Machine-learning estimates, not calculations

ML-predicted r2SCAN+rVV10 run on Si(111) with a BaO2(110) overlayer finished: work of separation = 0.81 J/m²
ML-predicted r2SCAN+rVV10 run on MoSi2(101) with a La2BiO2(101) overlayer finished: work of separation = 1.54 J/m²
ML-predicted r2SCAN+rVV10 run on ZrB2(0001) with an YPt2(111) overlayer finished: work of separation = 4.82 J/m²
ML-predicted r2SCAN+rVV10 run on Co2MnSi(110) with a Bi(0001) overlayer finished: work of separation = 1.31 J/m²
ML-predicted r2SCAN+rVV10 run on W(110)–Si-ended A15-structured Mo3Si(110) interface (remark: this method has passed no lab check, and failed one on pairs that react) finished: work of separation = 4.35 J/m²
ML-predicted r2SCAN+rVV10 run on BAs(111)B with a CuInO2(01-12) overlayer finished: work of separation = 1.16 J/m²
ML-predicted r2SCAN+rVV10 run on InSe(0001) (P63/mmc) with a Mg2Ge(111) overlayer finished: work of separation = 0.37 J/m²
ML-predicted r2SCAN+rVV10 run on Ni2In3(10-10) with a V(110) overlayer finished: work of separation = 3.64 J/m²
ML-predicted r2SCAN+rVV10 run on Cu2SnTe3(101) with a TiAl(101) overlayer finished: work of separation = 1.87 J/m²
ML-predicted r2SCAN+rVV10 run on Pm-3m TiIr3(100) on Fm-3m PbSe(111) (remark: this method failed a lab check: work of separation) finished: work of separation = 1.73 J/m²
ML-predicted r2SCAN+rVV10 run on Ca2SiO4(110) with a WP2(010) overlayer (remark: this method failed a lab check: work of separation) finished: work of separation = 0.43 J/m²
ML-predicted r2SCAN+rVV10 run on Ni3P(100) with a Mo(110) overlayer finished: work of separation = 4.34 J/m²
ML-predicted r2SCAN+rVV10 run on Cu(111)–TiSi2(001) (C54 type) interface (remark: this method has passed no lab check, and failed one on pairs that react) finished: work of separation = 3.1 J/m²
ML-predicted r2SCAN+rVV10 run on PtCoO2(0001) with a NbSi2(10-10) overlayer finished: work of separation = 5.94 J/m²
ML-predicted r2SCAN+rVV10 run on P63/mmc WSe2(0001) on P21/c NdS2(100) finished: work of separation = 0.37 J/m²
ML-predicted r2SCAN+rVV10 run on Li2S(111) with a BaCO3(100) overlayer finished: work of separation = 0.48 J/m²
ML-predicted r2SCAN+rVV10 run on SrHg(100) with a ThRh3(100) overlayer finished: work of separation = 3.21 J/m²
ML-predicted r2SCAN+rVV10 run on RhSi(100) with a Th(100) overlayer finished: work of separation = 3.23 J/m²
ML-predicted r2SCAN+rVV10 run on Pm-3m Sc3InN(100) on I-4 ZnIn2Te4(100) (remark: this method failed a lab check: work of separation) finished: work of separation = 1.8 J/m²
ML-predicted r2SCAN+rVV10 run on MgCN2(01-12) with an Ag2SeO4(111) overlayer finished: work of separation = 0.66 J/m²
ML-predicted r2SCAN+rVV10 run on K2Se3(110) with a ZrPtGe(001) overlayer (remark: this method failed a lab check: work of separation) finished: work of separation = 1.33 J/m²
ML-predicted r2SCAN+rVV10 run on Fm-3m Au(110) on Cmcm ZrSi(010) finished: work of separation = 2.48 J/m²
ML-predicted r2SCAN+rVV10 run on PdF4(100) with a CaO2H2(0001) overlayer finished: work of separation = 1.03 J/m²
ML-predicted r2SCAN+rVV10 run on P4/nmm SnO(001) on P63/mmc LaSeF(10-10) finished: work of separation = 0.32 J/m²